Neither calculated nor measured, every value below is a machine-learned model's estimate of what the named method would find. Some random noise has been added.

In the case of C on a host lattice site at the buried interface of ScP-covered Si(001) (remark: an idealized interface), the bulk-to-interface segregation energy from ML-estimated r2SCAN is 0.8 eV.
Entry for the Os(0001)/GeO2(110) (rutile structure) junction incorporating 8.4e14 atoms/cm² of S (remark: this method failed a lab check: a work of adhesion's change between two substrates): ML-estimated r2SCAN+rVV10 relaxed interfacial work of separation = 0.55 J/m2.
Q: What is the ML-estimated r2SCAN best-site segregation energy for N substituting for Si at the plane of contact between Rh2Sb and Si(001) (remark: an idealized interface)? A: -1.4 eV.
Modelling the Na interstitial at the plane of contact between Ca (fcc) and Si(001) (remark: an idealized interface) with ML-estimated r2SCAN, one finds that the segregation energy per dopant atom is -0.9 eV.
The ML-estimated HSE06 prediction for the pair stabilization energy (energy saved by combining two neutral defects into a neutral complex) of H at a site normally held by C directly beside an extra Sc atom between lattice sites in SiC (P63mc) is about 4.46 eV.
According to ML-estimated r2SCAN+rVV10, the separation energy per unit area (after relaxation, impurity kept on the side that minimizes the energy) for the Pd(111)-on-MoO2(-101) (tugarinovite structure) interface carrying Cl at a coverage of 3/4 ML (remark: this method has passed no lab check, and failed one on pairs that react) equals 1.73 J/m².
The table lists the ML-estimated HSE06 neutral-pair binding energy for a defect pair in Si (Fd-3m) with B on the Si sublattice next to a single Ca atom replacing Si as about 1.2 eV.
Note that the ML-estimated r2SCAN segregation energy (final minus initial energy as the dopant leaves the semiconductor interior for the best interface site) for a single Pd interstitial placed at the RhGe-on-Si(001) interface (remark: an idealized interface) is about -1.2 eV.
Within the ML-estimated r2SCAN approximation, the segregation energy (minimum dopant energy over interface sites minus its energy within the semiconductor) for C on the Ge sublattice in the interfacial region of TiAl2/Ge(001) (remark: an idealized interface) takes the value -1.8 eV.
Estimated pair binding energy (neutral charge states, negative if unbound) for the Ru_In substitutional defect immediately neighbouring the Zr-on-In substitution in zinc-blende InP (ML-estimated HSE06): 0.7 eV.
Density functional theory with ML-estimated HSE06 puts the binding energy (drop in energy from two distant neutral defects to one neutral pair) for a complex of an extra H atom on the monolayer and Se on the Mo sublattice at nearest-neighbour separation in monolayer MoTe2 at 1.4 eV.
Estimated neutral-pair binding energy (positive when the pair is more stable than its separate neutral parts) for Si2N2O (Cmc21) with Mg occupying one N site sitting right next to Sr on the N sublattice (ML-estimated HSE06): 0.9 eV.
Estimated pairing energy (isolated neutral defects minus neutral pair, positive if bound) for Ge containing substitutional Zn on the Ge site and interstitial W as nearest neighbours (ML-estimated HSE06): 1.9 eV.
